Predictions of a model fitted to DFT for real and hypothetical materials

Task: estimate the ML-r2SCAN+rVV10 result for orthorhombic ordered GeSe<sub>0.5</sub>S<sub>0.5</sub> [Pmc2<sub>1</sub>].
Answer: v<sub>m</sub> 2.42 km/s

Task: estimate the ML-DFT (r2SCAN) result for triclinic Sr<sub>7</sub>MgTa<sub>4</sub>V<sub>4</sub>O<sub>24</sub> [P1].
Answer: maximum local moment m<sub>max</sub> 1.37 Bohr magnetons

Task: estimate the ML-DFT (r2SCAN) result for HfTiTeAs [P63mc].
Answer: 12 component of the elastic stiffness tensor in Voigt notation 64 GPa

Task: estimate the ML-DFT (r2SCAN) result for KMnICl2 [P21/m].
Answer: E<sub>g</sub> (r2SCAN, no SOC) 3.99 eV